Machine-learning estimates, not calculations

Q: What does estimated DFT-HSE06 give for Cu replacing Hf complexed with Ti replacing Hf in ferroelectric orthorhombic hafnia?
A: The pair binding energy for (Cu_{Hf}-Ti_{Hf})^{2+} formed from Cu_{Hf}^{+} + Ti_{Hf}^{+} (positive if bound) is 0.34 eV.

Q: What does surrogate DFT-HSE06 give for Al replacing Ga complexed with Y replacing Ga in wurtzite gallium nitride (P6_3mc)?
A: The pair binding energy for (Al_{Ga}-Y_{Ga})^{0} formed from Al_{Ga}^{0} + Y_{Ga}^{0} (positive if bound) is 0.03 eV.

Q: What does ML-DFT-HSE06 give for Al replacing C complexed with B replacing C in 4H-silicon carbide (P6_3mc)?
A: The pair binding energy for (Al_{C}-B_{C})^{2-} formed from Al_{C}^{-} + B_{C}^{-} (positive if bound) is -0.5 eV.

Q: What does surrogate DFT-HSE06 give for Ta replacing Al complexed with Ti replacing Al in wurtzite aluminum nitride (P6_3mc)?
A: The pair binding energy for neutral pair from neutral constituents (positive if bound) is 0.85 eV.